# Learned estimates of DFT results for materials that may not exist (not calculations)

ML-DFT (r2SCAN) run on amorphous Zr52C48 oxide (remark: a learned potential made the glass) finished: zero-frequency dielectric constant = 14